I4/mmm Tb2O2Te(103)/F-43m GaAs(110) stack; ML-r2SCAN+rVV10 with HSE06 band edges (remark: 4f levels left out); valence offset (film less substrate) -0.34 eV
Fm-3m HoAs(100) on P21/c NdCuS2(001); ML-r2SCAN+rVV10 with HSE06 band edges (remark: this method failed a lab check; 4f levels left out); electron barrier 0.75 eV
LaTi3Cr3GeO14 [C2]; ML-r2SCAN+U; mean electron mass 4.7 electron masses
Im-3m Ta(110) on Fm-3m CaO(100), fit 2; ML-r2SCAN+rVV10 with HSE06 band edges (remark: this method failed a lab check); electron barrier 1.09 eV
TaB on Ga2AsP(110); ML-r2SCAN with HSE06 band edges (remark: this method failed a lab check); electron barrier 0.92 eV
HfY2N2Se2 [I41/acd], Se self-interstitial (Se_i); ML-HSE06 (remark: further charges may be stable); transition level above valence band (0/-1) 1.46 eV
I-42m NiSi3P4(100)/Fm-3m Cu(100); ML-r2SCAN+rVV10 (remark: this method failed a lab check); work of separation 2.30 J/m²
NiSrIO6 [C2]; ML-r²SCAN; mean electron mass 7.0 electron masses
Ag(001) deposited on NaF(001); ML-r2SCAN+rVV10 with HSE06 band edges; electron barrier 3.99 eV
Pt2HfMgSb2 [I-42d]; ML-r²SCAN; bulk modulus 124 GPa
RhAg8Ga2Al4Ca2 [C2/m]; ML-r²SCAN; plasma frequency 4.65 eV
GaO2H [P63mc], H-site Sb (Sb_H); ML-DD-RSH-CAM (remark: further charges may be stable); transition level above valence band (0/-1) 6.24 eV
CrB on O-terminated diamond(110); ML-r2SCAN with HSE06 band edges (remark: this method failed a lab check); electron barrier 3.14 eV
Ni3GeB [Pm-3m], (3 1 0) face; ML-r²SCAN; work function 4.83 eV
SrMnSb4Br20 [P3m1]; ML-r2SCAN+rVV10; mean electron mass 1.12 electron masses
PrRhAg4 [Cmcm], (100) surface; ML-r2SCAN+rVV10; work function 3.99 eV
Au4Ga6InSc5Y2 [P31m]; ML-r²SCAN; plasma frequency 1.82 eV
MgTi2O10P2 [P21/c], Mg-site Li (Li_Mg); ML-DD-RSH-CAM (remark: further charges may be stable); transition level above valence band (0/-1) 2.40 eV
amorphous Al90La10 oxide; ML-r2SCAN+rVV10 (remark: a learned potential made the glass); Young's modulus 139 GPa
a-Zr–Al–B (54 at.% Zr, 18 at.% Al and 28 at.% B); ML-r²SCAN (remark: a learned potential made the glass); density 5.51 g/cm³
TaTi2AlO8 [C2/m]; ML-r²SCAN; mean electron mass 1.46 electron masses
Li3Zn4In2AlS10 [P1], Br on S's site; an ML model of the study of a defect (r2SCAN+rVV10, against HSE06's band edges, with one trapped carrier's self-interaction removed) (remark: further charges may be stable); defect's formation energy in mid-gap, under the growth that favours it 0.49 eV
ordered In0.25Al0.75P [P-43m], In-site Mg (Mg_In), in the growth that favours it most; ML-r2SCAN with HSE06 band edges (remark: further charges may be stable); formation energy with Fermi level in mid gap 0.51 eV
CuPd(110) on Li2SiO3(100) (lithium metasilicate structure); ML-r2SCAN+rVV10 with HSE06 band edges; electron barrier 3.69 eV